ML-DFT (r2SCAN) predicts that C6 Hf1 Zr5 (P6/mmm) has a characteristic Debye temperature Θ of 675 K.
ML-DFT (r2SCAN) predicts that Ba5 Ga2 In3 Sn1 (P-6m2) has an imaginary part of the relative permittivity at 633 nm of 20.3.
ML-r²SCAN+U shifted to the HSE06 gap predicts that Co2 O8 P2 Sr1 (P-3) has a refractive index extrapolated to infinite wavelength of 1.60.
ML-DFT (r2SCAN) predicts that Mn2 Ni1 Pt1 (P4mm) has a ρλ along the worst axis of 38.4 ×10⁻¹⁶ Ω m².
ML-r²SCAN shifted to the HSE06 gap gives O6 Rh1 Y3 (R-3) a no(589 nm) of 2.11.
ML-DFT (r2SCAN) gives Au1 Hf3 V8 (R3m) a ρλ along the worst axis of 23.0 ×10⁻¹⁶ Ω m².
ML-r²SCAN + spin-orbit coupling predicts that As2 Cs1 Cu3 K2 (R-3m) has a coefficient α of the SOC-induced valence-band spin splitting of 0.0000 eV Å.
ML-r²SCAN+rVV10 and r²SCAN predicts that B7Se10 (R32) has a largest longitudinal piezoelectric stress constant of 0.06 C m⁻².
ML-DFT (r2SCAN) gives Na2 Sc1 Zn2 (Cm) a second-order elastic constant C66 of 16.7 GPa.
ML-DFT (r2SCAN) predicts that Ba1 O31 S7 Sn9 (P-42m) has a strongest infrared line wavenumber of 993 cm-1.
ML-r²SCAN+rVV10 predicts that C11H13N2O5AsCd (P21) has a predicted change in the smallest direct energy gap per unit volumetric strain of 1.08 eV.
ML-DFT (r2SCAN) gives Ca1 Rh1 Sn3 (I4mm) a wavelength of the reflectance dip of 529 nm.
ML-DFT (r2SCAN) predicts that YPd2Sn (Fm-3m) (remark: probably metallic, and in good metals electrons carry most of the heat) has a κL,min of 0.553 W/m-K.
ML-DFT (r2SCAN) gives C2 Hf3 In2 Zr1 (P3m1) a ρλ of 20.9 ×10⁻¹⁶ Ω m².
ML-DFT (r2SCAN) predicts that Ca2RhSi3 (Fmmm) has an average imaginary part of the interband relative permittivity (800–2500 nm) of 25.0.
ML-DFT (r2SCAN) gives Cu1 Mg1 O4 Pd1 (Imma) (at 300 K) a four-phonon scattering as a percentage of all scattering of heat-carrying phonons of 3.87.
ML-DFT (r2SCAN) gives Cr2 Ru14 V15 Y6 (P63/mmc) a reflectance at a wavelength of 450 nm of 59.5 %.
ML-DFT (r2SCAN) gives ScTiMnIr (F-43m) a magnetic moment per atom of 0.437 μB per atom.
ML-DFT (r2SCAN) predicts that Dy3 O32 Sn2 Ti6 Y4 Yb1 (P1) (remark: 4f levels left out) has a predicted SOC-corrected band gap of 0.82 eV.
ML-r²SCAN + spin-orbit coupling predicts that O8 P2 Pb1 Zr1 (C2/m) has an Eg (r2SCAN+SOC) of 4.38 eV.
ML-DFT (r2SCAN) predicts that La5 Ni2 Pd1 Zn2 (P4/mbm) has a reflectance at a wavelength of 650 nm of 59.4 %.
ML-DFT (r2SCAN) predicts that Sc12Al5Zn15Pd8 (Fm-3m) has a first (lowest) plasmon energy of 13.4 eV.
ML-DFT (r2SCAN) gives Re4 Si3 (I4/mmm) a maximum local magnetic moment of 0.45 μ_B.
ML-DFT (r2SCAN) predicts that pyrochlore Nd2Ru2O7 has a characteristic Debye temperature Θ of 494 K.